Surrogate-model predictions

When interstitial Te diffusion in TiO2 (I41/amd) (anatase, charge 0) is calculated with surrogate r2SCAN, the migration barrier is 1.01 eV.

When interstitial La diffusion in ZrO2 (P42/nmc) (tetragonal, charge +3) is calculated with surrogate HSE06, the long-range migration barrier is 2.46 eV.